Properties predicted by machine learning for possibly hypothetical materials.

Crystal	Symmetry	System	Functional	Remark	Result
PtRhO4	#109	neutral vacancy on the oxygen sublattice, in the oxygen-rich limit	ML-r²SCAN	-	formation energy 2.72 eV
amorphous Al2O3–crystalline AlV interface, with 7 O/nm² at the interface	-	-	ML-r²SCAN	a learned potential made the glass; this method failed a lab check	effective work function 3.88 eV